Surrogate-model predictions for real and hypothetical materials (not calculations).

compound; space group; system; functional; remark; result
ZnNi₂AsN₆; P2₁2₁2₁; -; ML-HSE06; -; predicted band-gap energy 1.42 eV
FeCoAl₁₂; Amm2; -; ML-r2SCAN; -; ρ(300 K) 37.3 micro-ohm cm
CaSiSb2; Pna21; (210) surface; ML-r2SCAN; -; surface energy σ 0.42 J m-2
K₃HfF₇; Cm; -; ML-GW (G₀W₀@r²SCAN); -; predicted band-gap energy 10.82 eV
amorphous Zn53B26Ge21 oxide; -; -; ML-r²SCAN+rVV10; a learned potential made the glass; tensile modulus 75 GPa
NiTe₂/single-layer SnS; -; -; ML-r²SCAN+rVV10; -; unrelaxed work of adhesion 0.40 J m-2
La4SnSi; C2/c; La and Sn on each other's sites, charge: 0; ML-r2SCAN; -; swap energy ΔE_swap for two nearby atoms 1.75 eV
amorphous SiO2/HfO2 with an oxide layer of 75% W and 25% Sn; -; -; ML-r2SCAN; "a learned potential made the glass; this method failed a lab check; the HfO2 is largely crystalline"; change in threshold voltage -0.245 V
ThTiInP; P3̄m1; neutral phosphorus vacancy (V_P), μ_P at the P-rich limit; ML-r2SCAN; -; ΔEf 4.44 eV
SnSi₂Te₆; C2/c; tin-on-tellurium antisite (Sn_Te); ML-r²SCAN+rVV10 with HSE06 band edges; further charges may be stable; acceptor ionization energy (0/1−) 0.60 eV
CaMnGe₂O₇; P2/m; -; ML-HSE06; -; predicted band-gap energy 3.28 eV
SiO₂/HfO₂ (amorphous, oxide dipole layer with Sn/Be = 75/25); -; -; ML-r2SCAN; "a learned potential made the glass; this method failed a lab check; the HfO2 is largely crystalline"; change in threshold voltage 0.003 V